AlAu2BaPTb [P-6m2, #187] by ML-r2SCAN => maximum plasma frequency 4.18 eV
As8In7RaSb7 [P-1, #2], at T = 300 K by ML-r²SCAN+rVV10 => phonon frequency at which cumulative κ_lat reaches 90% of the total 74.3 cm-1
NbPt4Rh2Ru2Ti3 [Cmme, #67] by ML-r2SCAN => ⟨ε_2^inter⟩ (800–2500 nm) 35.8
CoGa3Hf3Sn2Zn6 [P6_3/mmc, #194] by ML-r2SCAN => optical dielectric constant (imaginary part, 633 nm) 26.8
BaHf2O4 [P2_1/m, #11] by ML-r2SCAN => phonon zero-point energy E_ZP 54.5 meV per atom
AsHo18Te21 [Pmmn, #59] by ML-r²SCAN+rVV10 (remark: 4f moments left out) => magnetic moment 0.000 μ_B/atom
HfSiTi [Fmmm, #69] by ML-r2SCAN => magnetic moment 0.000 μ_B/atom
Ge3Ho3Pd2 [Cmcm, #63] by ML-r2SCAN => real part ε_1 of the complex permittivity for 633 nm light 3.6
Ir3PtSr2 [R-3m, #166] by ML-r2SCAN => imaginary part of the interband dielectric function at 1.5 eV 44.6
CuNbNi [Cmcm, #63] by ML-r2SCAN => absorption cross section per unit volume of a small sphere in water from 400 to 700 nm 11.1 μm²/μm³
Cr2NiO24Ti3V6 [P1, #1] by ML-r²SCAN+U => energy distance to the next-lowest conduction band with the same spin orientation 0.07 eV
BaTiIrO6 [P-31c] by ML-r²SCAN shifted to the HSE06 gap => refractive index along the c axis at 589 nm 2.48
NaNiInF6 [P42nm] by ML-r²SCAN+U => m_e* along c 0.55 m_0
AtBiGe2Na4Te7 [P1, #1] by ML-HSE06 => predicted E_g^SOC 1.23 eV
AgGaTeSe [I212121], interstitial Cl by ML-r²SCAN+rVV10, against HSE06's band edges => deepest defect energy level (above the VBM or below the CBM, whichever is closer) 0.430 eV
Ni(111) on Ta2Si(112) (CuAl2 structure) by ML-r²SCAN+rVV10 => metal–substrate distance 1.73 Å